About these data: all values are estimated by a machine-learned model of the named method and are neither calculated nor measured. Some random noise has been added.

If you need the relaxed separation energy per unit area for the Al(001)/corundum-type Al2O3(0001) stack with Al at a coverage of 1/2 ML between the layers (remark: this method failed a lab check: a work of adhesion's change between two substrates), surrogate r2SCAN+rVV10 gives 1.4 J/m2.
Here the impurity-modified work of separation for the In(101)-on-rock salt-type TiN(110) interface carrying 1.19 ML of F (remark: this method has passed no lab check, and failed one on pairs that react) is given by surrogate r2SCAN+rVV10 as about 0.6 J/m².
Modelling the Ta(110)-on-C-ended antiperovskite-type Ti3AlC(111) interface carrying P at 0.71 monolayer coverage (remark: this method has passed no lab check, and failed one on pairs that react) with surrogate r2SCAN+rVV10, one finds that the relaxed adhesion energy (work per area to split the interface, minimized over which surface keeps the impurity) is 3.39 J/m2.
In surrogate r2SCAN, the work of separation (relaxed separated slabs minus the joined interface, per unit area, with the impurity on its preferred side) associated with Ru(0001) deposited over C at a dose of 1.3e15 cm^-2 on BaO-ended cubic perovskite-type BaSnO3(001) (remark: not checked against measurements) is 0.8 J/m².
The surrogate r2SCAN+rVV10 result for the separation energy per unit area (after relaxation, impurity kept on the side that minimizes the energy) of Cr(110) on SiO2(101) (α-cristobalite structure) with 9.0e14 atoms/cm² of H where the two meet (remark: this method failed a lab check: a work of adhesion's change between two substrates) is about 0.3 J/m².
At the surrogate r2SCAN level, the film-substrate work of separation (including relaxation, with the impurity remaining on the surface where it is more stable) for the Ti(0001)/rhombohedral trifluoride-type AlF3(01-12) stack with Cl at a dose of 8.3e14 cm^-2 between the layers (remark: not checked against measurements) is about 0.1 J/m2.
Within the surrogate r2SCAN approximation, the work of separation after relaxation for a layer of Cu(111) on a substrate of Ta-ended tungsten carbide-type TaN(0001) with 5.8 Cl atoms per square nanometre sandwiched between them (remark: not checked against measurements) takes the value 0.1 J/m².
The surrogate r2SCAN number for the relaxed adhesion energy (work per area to split the interface, minimized over which surface keeps the impurity) of Ru(0001) bonded to B-ended HfB2(0001) (aluminium diboride structure) with Cl at a dose of 1.2e15 cm^-2 in between (remark: not checked against measurements) is about 0.71 J/m2.
In the surrogate r2SCAN+rVV10 description of the Ru(0001)-on-rutile-type SnO2(110) interface carrying F at an areal density of 4.7 nm^-2 (remark: this method failed a lab check: a work of adhesion's change between two substrates), the relaxed separation work is 2.3 J/m2.
